| compound | space group | theory | effective mass of holes [m_0] |
|---|---|---|---|
| K4Na2Ca6PBr15 | Cmc21 | ML-r2SCAN+rVV10 | 5.6 |
| Ac2CoNpO8 | P-1 | ML-r2SCAN+U | 3.6 |
| K2TlScBr6 | C2 | ML-r2SCAN+rVV10 | 2.14 |
| Na2ZrUN4 | I-4m2 | ML-DFT (r2SCAN) | 0.98 |
| Cs2PuBr4Cl2 | C2/m | ML-r2SCAN+U+rVV10 | 2.78 |
| K2CdCl4 | P-1 | ML-r2SCAN+rVV10 | 4.1 |
| Cu2ScTaO6 | P3m1 | ML-DFT (r2SCAN) | 5.1 |
| Ag(OH)F | P212121 | ML-DFT (r2SCAN) | 2.23 |
| C5H5PdIN3O2 | P21/c | ML-r2SCAN+rVV10 | 4.3 |
| AuCr(MoO4)2 | C2/m | ML-r2SCAN+U | 6.2 |
| Cs6HF5 | C2/m | ML-DFT (r2SCAN) | 8.2 |
| H4C5O4F2 | P-1 | ML-r2SCAN+rVV10 | 6.3 |
| SrScAgS3 | C2/m | ML-r2SCAN+rVV10 | 0.58 |
| Ba4YNp3Se12 | C2/m | ML-DFT (r2SCAN) | 2.98 |
| K2MoO3 | Pnnm | ML-DFT (r2SCAN) | 4.2 |
| Ba2LaBTe5 | P-1 | ML-r2SCAN+rVV10 | 0.70 |
| Tl2Al2O(AsO4)2 | P-1 | ML-DFT (r2SCAN) | 3.8 |
| DyTa3S6 | P6322 | ML-r2SCAN+rVV10 | 0.45 |
| Ca2Nb2O7 | C2/m | ML-DFT (r2SCAN) | 3.05 |
| Ba8PtSi2O14 | P4 | ML-DFT (r2SCAN) | 12.2 |
| Rb2PbBr2Cl4 | I4/mmm | ML-r2SCAN+rVV10 | 1.69 |
| Ge6H5O7PSIr2 | P-1 | ML-r2SCAN+rVV10 | 2.92 |
| BaCa2MnS4 | Cmcm | ML-r2SCAN+rVV10 | 2.68 |
| NaSi3As3 | Pmc21 | ML-r2SCAN+rVV10 | 0.85 |